Neural-network predictions for materials that may not exist (not simulated directly).

compound, symmetry, system, theory, remark, acceptor level (1-/0) above Ev [eV]
ordered GeSe0.5S0.5, P2_1/m, N substituting for S, ML-r2SCAN+rVV10 with HSE06 band edges, further charges may be stable, 0.18
CdSbAs, Pna21, O on As's site, ML-HSE06, further charges may be stable, 0.57
CaMg2Bi2, P-3m1, N on Bi's site, ML-r2SCAN+rVV10 with HSE06 band edges, further charges may be stable, 0.96
BaIn2Se4, Fddd, Sn on In's site, ML-HSE06, further charges may be stable, 2.10
Cu2ZnGeSe4, I-42m, Al on Ge's site, ML-r2SCAN with HSE06 band edges, further charges may be stable, 0.04
C7H10O2, P2_1/c, missing H atom, ML-r2SCAN+rVV10 with HSE06 band edges, further charges may be stable, 3.03
ordered ZnSn0.5Ge0.5P2, I-4, missing P atom, ML-HSE06, further charges may be stable, 0.95
strontium niobium oxide (SrNb2O6), C2/m, Nb antisite on the Sr site, ML-DD-RSH-CAM, further charges may be stable, 5.74
Ti2Ni2AlBi intermetallic, I-42d, Sn substituting for Bi, ML-r2SCAN with HSE06 band edges, further charges may be stable, 0.01
ordered ZnSe0.875S0.125, F-43m, P substituting for Se, ML-r2SCAN with HSE06 band edges, further charges may be stable, 0.44
strontium zinc hafnium oxide (Sr26Zn12HfO40), Cm, missing Hf atom, ML-r2SCAN with HSE06 band edges, further charges may be stable, 1.23
titanium sulfide (TiS3), P2_1/m, Cl substituting for S, ML-DD-RSH-CAM, further charges may be stable, 1.03
zinc indium selenide (Zn3In2Se6), R3, Cu substituting for Zn, ML-HSE06, further charges may be stable, 0.73
cesium cadmium chloride (CsCdCl3), P6_3/mmc, missing Cs atom, ML-r2SCAN+rVV10 with HSE06 band edges, further charges may be stable, 1.30
Ge2CdSnSe2S2, Fmm2, Li substituting for Cd, ML-HSE06, further charges may be stable, 0.00
Ba2SrTeO6, R-3, K substituting for Ba, ML-r2SCAN with HSE06 band edges, further charges may be stable, 1.03